Estimates, from a fitted model

Pb0.8Sr0.2Se displays an ML-estimated band gap of 0.89 eV. C2H2SN4 displays an ML-estimated band gap of 3.68 eV. CaTa3.8Nb0.2O11 displays an ML-estimated band gap of 4.08 eV. Rb6K9La3As8 displays an ML-estimated band gap of 0.42 eV. ZnSe0.95O0.05 (F-43m) displays an ML-estimated band gap of 3.10 eV. GaAs0.13P0.87 displays an ML-estimated band gap of 2.12 eV. Ba6Nb2O11 displays an ML-estimated band gap of 3.68 eV. P2S2O9 displays an ML-estimated band gap of 6.10 eV.